Estimates from a network trained on simulations for materials that may not exist (not calculations).

ML-r2SCAN+rVV10 run on CsGaI4 (Pnma), (100) surface, from the bulk band edges finished: ionization potential = 6.2 eV
ML-r2SCAN+rVV10 run on monoclinic GaTe (No. 14), (010)-oriented surface finished: ionization potential = 5.2 eV
ML-r2SCAN with HSE06 band edges run on monoclinic Rb4ThMo4O16 (No. 15), Y-for-Th substitution, under the most favorable growth conditions for the defect (remark: further charges may be stable) finished: formation energy with Fermi level in mid gap = 0.5 eV
ML-DFT-r2SCAN run on orthorhombic Mg6Ru5Br (No. 71) finished: predicted band gap = 0.0 eV